the interface between CuPd(110) and KBr(001) was studied in ML-r²SCAN+rVV10 with HSE06 band edges, where its electron barrier height equals 2.36 eV. Within ML-r²SCAN+rVV10 with HSE06 band edges, Cr(110) on KTaO3(110) (cubic perovskite structure) is found to have an electron barrier height of -0.35 eV. the interface between AgMg(110) and BeO(11$\bar{2}$0) was studied in ML-r²SCAN+rVV10 with HSE06 band edges, where its electron barrier height equals 4.39 eV. the interface between Sn(100) and Si$_2$N$_2$O(110) was studied in ML-r²SCAN+rVV10 with HSE06 band edges, where its electron barrier height equals 4.21 eV. Within ML-r²SCAN+rVV10 with HSE06 band edges, the interface between Li(110) and BeO(11$\bar{2}$0) is found to have an electron barrier height of 3.63 eV. Within ML-r²SCAN+rVV10 with HSE06 band edges, Cu3Au(111) on LaGaO3(120) (orthorhombic perovskite structure) is found to have an electron barrier height of 2.57 eV. Within ML-r²SCAN+rVV10 with HSE06 band edges, the interface between TiAl(101) and SnO$_2$(110) is found to have an electron barrier height of -0.51 eV. Within ML-r²SCAN+rVV10 with HSE06 band edges, the interface between W(110) and ZnWO$_4$(010) is found to have an electron barrier height of 0.36 eV. Cu3Au(111) on GaPO4(01−12) (berlinite structure) was studied in ML-r²SCAN+rVV10 with HSE06 band edges, where its electron barrier height equals 2.58 eV. the interface between Rh(001) and MgO(110) was studied in ML-r²SCAN+rVV10 with HSE06 band edges, where its electron barrier height equals 3.37 eV. Within ML-r²SCAN+rVV10 with HSE06 band edges, the interface between Cu(001) and SrO(001) is found to have an electron barrier height of 2.20 eV. Within ML-r²SCAN+rVV10 with HSE06 band edges, the interface between NiAl(110) and Li$_2$O(110) is found to have an electron barrier height of 3.27 eV. the interface between Mo(110) and LaGaO$_3$(120) was studied in ML-r²SCAN+rVV10 with HSE06 band edges, where its electron barrier height equals 1.95 eV. the interface between Pb(111) and α-silicon nitride-type Si$_3$N$_4$(10$\bar{1}$0) was studied in ML-r²SCAN+rVV10 with HSE06 band edges, where its electron barrier height equals 4.06 eV. Within ML-r²SCAN+rVV10 with HSE06 band edges, Mo(110) on Sr-ended SrSnO3(010) (orthorhombic perovskite structure) is found to have an electron barrier height of -0.13 eV. the interface between Cu(111) and β-silicon nitride-type Si$_3$N$_4$(0001) was studied in ML-r²SCAN+rVV10 with HSE06 band edges, where its electron barrier height equals 3.81 eV. Within ML-r²SCAN+rVV10 with HSE06 band edges, Al(111) on C(110) (diamond structure) is found to have an electron barrier height of 4.15 eV. Within ML-r²SCAN+rVV10 with HSE06 band edges, the interface between La(111) and Li$_2$O(111) is found to have an electron barrier height of 3.46 eV. the interface between CoAl(110) and Y$_2$SiO$_5$($\bar{1}$11) was studied in ML-r²SCAN+rVV10 with HSE06 band edges, where its electron barrier height equals 2.82 eV. Cu(111) on LaInO3(100) (orthorhombic perovskite structure) was studied in ML-r²SCAN+rVV10 with HSE06 band edges, where its electron barrier height equals 1.58 eV. Within ML-r²SCAN+rVV10 with HSE06 band edges, the interface between Al$_3$Sc(111) and ScPO$_4$(100) is found to have an electron barrier height of 1.71 eV. the interface between Au(001) and SrO(110) was studied in ML-r²SCAN+rVV10 with HSE06 band edges, where its electron barrier height equals 2.43 eV. Within ML-r²SCAN+rVV10 with HSE06 band edges, the interface between Fe(110) and YOF(0001) is found to have an electron barrier height of 2.73 eV. the interface between Os(0001) and KTaO$_3$(110) was studied in ML-r²SCAN+rVV10 with HSE06 band edges, where its electron barrier height equals 0.00 eV.